Estimates, from a fitted model

# ML-estimated transverse sound velocity [mm/μs]; ML-estimated energy of formation [eV/at.]; ML-estimated T_m [kelvin]; ML-estimated average atomic volume [Å³]; ML-estimated bulk modulus B [gigapascals]
Zn2Co2I6ClN: 1.42, -0.49, 675, 31.7, 18
Mn0.06Fe0.94: 3.17, 0.02, 1600, 11.93, 150
Te6I2O11: 1.84, -1.00, 886, 17.90, 37
BaPPd2: 1.94, -0.91, 1453, 21.5, 71
Ti2SeC (space group P6_3/mmc): 4.36, -1.21, 2539, 13.44, 170
CaFe2Sb1.96P0.04: 1.92, -0.40, 1345, 20.6, 57
Mg2SnGeP4: 3.07, -0.41, 1205, 23.2, 67
Y0.01Mg2.99Sb1.25Bi0.75: 1.76, -0.44, 1196, 26.6, 41